Rough figures, taken from calculations and perturbed at random

approximate HSE06 gives silicon in place of one zirconium atom in monoclinic ZrO2 in P21/c (remark: some electrons of Si_Zr(-2) may be the host's own) a location of ε(-1/-2) above the valence band edge of 4.08 eV.
approximate HSE06 gives the V_Al defect with substitutional Hf on the Al site as its nearest neighbour in α-Al2O3 (remark: v_Al can rearrange into a lower defect) a defect-pair binding energy for Hf_Al(+1) + v_Al(-3) → Hf_Al–v_Al(-2) of 2.08 eV.
approximate HSE06 gives the F_O-V_La pair in hexagonal La2O3 (remark: the host may rearrange around F_O–v_La(+1); F_O–v_La can rearrange into a lower defect; the host may rearrange around v_La(0)) a binding energy (attraction positive) for F_O(+1) + v_La(0) → F_O–v_La(+1) of -0.04 eV.
approximate HSE06 gives the V_Sr-H_i complex in tetragonal SrTiO3 (remark: sensitive to the host's soft mode; the perfect host can distort, which the reference lacks) a binding energy (positive if they attract) (Fermi level at mid-gap) of 0.6 eV.
approximate HSE06 gives the Al_Ti-Nb_Ti complex in rutile TiO2 in P42/mnm (remark: sensitive to the host's soft mode) a (0/-1) level measured from the valence band maximum of 2.8 eV.
approximate HSE06 predicts that C on As's site next to Si on In's site in CuAu-I ordered InGaAs2 in P-4m2 (an ordered alloy) (remark: C_As–Si_In(0) can rearrange into a lower defect) has a binding energy (positive if they attract) (Fermi level at mid-gap) of 0.37 eV.
approximate HSE06 predicts that a W atom occupying a Hf site in HfZrO4 in Pc (an ordered alloy) has a E_C − ε(+2/+1) of 2.37 eV.
approximate HSE06 gives the La_Hf-Si_Hf pair in polar orthorhombic HfO2 in Pca21 a thermodynamic charge transition level (0/-1) from the valence band of 1.23 eV.
approximate HSE06 gives a P atom occupying a Si site paired with Si in place of one N atom in beta-Si3N4 in P63/m (remark: P_Si–Si_N(0) can rearrange into a lower defect; P_Si–Si_N can rearrange into a lower defect) a neutral complex dissociation energy of 4.62 eV.
approximate HSE06 predicts that the Mg_Si-O_C pair in 4H-SiC in P63mc has a binding energy of the +1 complex of 2.42 eV.
approximate HSE06 gives a vacancy on the O sublattice paired with an extra H atom between lattice sites at nearest-neighbour distance in cubic Y2O3 in Ia-3 (remark: the atom fills the vacancy) a transition level below conduction band (+1/-1) of 0.86 eV.
approximate HSE06 predicts that a vacancy of S next to interstitial H in bulk 2H-MoS2 has a CBM-referenced depth of ε(+1/0) of 1.68 eV.
approximate HSE06 gives the C_Si-K_i complex in alpha-quartz SiO2 a pair binding energy for a Fermi level at the valence band's top of -0.01 eV.
approximate HSE06 predicts that As on N's site next to Be on Ga's site in wurtzite GaN (remark: As_N–Be_Ga(+4) can rearrange into a lower defect; As_N–Be_Ga(+4) has rearranged away from the named sites; As_N–Be_Ga(+4) may not be converged; As_N–Be_Ga can rearrange into a lower defect) has an energy released by the reaction As_N(+1) + Be_Ga(0) + 3 h⁺ → As_N–Be_Ga(+4) of 2.35 eV.
approximate HSE06 predicts that the nearest-neighbour pair of substitutional Al on the Mg site and a single Mg vacancy in B1 MgO has a binding energy (positive if they attract) (Fermi level at mid-gap) of 0.62 eV.
approximate HSE06 predicts that one C atom in an interstitial position next to the Au_Si substitutional defect in diamond cubic Si (remark: Au_Si–C_i(-1) can rearrange into a lower defect; Au_Si–C_i can rearrange into a lower defect) has a -1/-2 charge-state transition energy above the VBM of 0.9 eV.
approximate HSE06 predicts that substitutional Al on the Ge site and Si on the Ge sublattice side by side in α-quartz GeO2 in P3121 has an energy lowering upon pairing, Al_Ge(0) + Si_Ge(0) → Al_Ge–Si_Ge(0) of -0.08 eV.
approximate HSE06 gives N at a Se site next to interstitial H in zinc-blende ZnSe in F-43m an association energy for N_Se(-1) + H_i(+1) → N_Se–H_i(0) of 2.22 eV.
approximate HSE06 gives P on Si's site next to Y on Zr's site in zircon, ZrSiO4 a binding energy for P_Si(+1) + Y_Zr(0) → P_Si–Y_Zr(+1) of 0.36 eV.
approximate r2SCAN gives Zr_Co–V_Co pair in fluorite-type CoSi2 a migration energy (in all three dimensions) of 2.47 eV.
approximate HSE06 predicts that a V_O vacancy beside an Al atom occupying a Zn site in B4 ZnO has a neutral-state association energy of -1 eV.
approximate r2SCAN predicts that Sn in interstitial configuration in charge state 0 in SiGe in F-43m (ordered zinc-blende) has a migration barrier (in all three dimensions) of 1.14 eV.
approximate HSE06 gives the nearest-neighbour pair of an extra Li atom between lattice sites and C occupying one As site in zinc-blende GaAs an association energy for C_As(-1) + Li_i(+1) → C_As–Li_i(0) of 0.02 eV.
approximate HSE06 predicts that a single H interstitial and the H interstitial side by side in zinc-blende ZnTe has an association energy for H_i(-1) + H_i(+1) → H_i–H_i(0) of 2.88 eV.
approximate HSE06 predicts that substitutional Hf on the Al site immediately neighbouring a vacancy left by a missing Al atom in wurtzite AlN (remark: v_Al can rearrange into a lower defect) has a binding energy (positive if they attract) (Hf_Al(+1) + v_Al(-3) → Hf_Al–v_Al(-2)) of 2.19 eV.
approximate HSE06 predicts that an extra F atom between lattice sites and the Si_Ga substitutional defect side by side in InGaZnO4 in P2/m (an ordered alloy) (remark: Si_Ga–F_i(0) can rearrange into a lower defect; Si_Ga–F_i can rearrange into a lower defect; F_i can rearrange into a lower defect) has a binding energy, neutral complex from neutral partners of 2.51 eV.
approximate HSE06 gives the C_i defect adjacent to a single Mg atom replacing C in C in Fd-3m a binding energy with the Fermi level at the conduction band's bottom of 1.96 eV.
approximate HSE06 gives one N atom in place of a host O atom immediately neighbouring substitutional N on the O site in rhombohedral LaAlO3 a transition level above valence band (+3/+2) of 1.34 eV.
approximate HSE06 predicts that a nearest-neighbor pair of Zn substituting for Sn and Nb replacing a Sn atom in rutile SnO2 in P42/mnm has a transition level below conduction band (+1/0) of 2.56 eV.
approximate HSE06 predicts that Al on Si's site next to a vacancy of O in hafnon, HfSiO4 has a transition level above valence band (0/-1) of 4.18 eV.
approximate HSE06 predicts that Zn replacing a Ga atom beside N substituting for O in beta-Ga2O3 in C2/m has an association energy for N_O(+2) + Zn_Ga(0) → N_O–Zn_Ga(+2) of 0.96 eV.
approximate r2SCAN predicts that the +2 state of Se_As bound to a nearest-neighbour As vacancy in zinc-blende AlAs (remark: The guest and the vacancy have formal charges of one sign, so they may repel, and be kept together only by the definition) has a long-range migration barrier (in all three dimensions) of 2.11 eV.